Compound  Functional  Remark  Energy of formation from the elements [eV per atom]
a-Si0.62C0.11N0.27 (ρ = 2.361 g/cm³)  ML-r2SCAN+rVV10  a learned potential made the glass  -0.3